Estimated by a model fitted to DFT

## alpha-quartz silicon(IV) oxide, Ga$_{\mathrm{Si}}$-N$_{\mathrm{i}}$ pair
estimated HSE06 results
binding energy (neutral defects, positive = bound): 3.05 eV